According to ML-DFT (r2SCAN), monoclinic KNa3EuGeBi3S10 in P21 has a formation energy of -1.01 eV/atom.
According to ML-DFT (r2SCAN), tetragonal Zr5Mg2Au in I4/mcm has a formation energy of -0.12 eV/atom.